Estimated by a model fitted to DFT

monoclinic HfO2, Cu-on-Hf substitution complexed with a Mg-on-Hf substitution (Cu_Hf–Mg_Hf) by ML-HSE => binding energy (positive if they attract) (Cu_Hf(-1) + Mg_Hf(-1) → Cu_Hf–Mg_Hf(-2)) 1.02 eV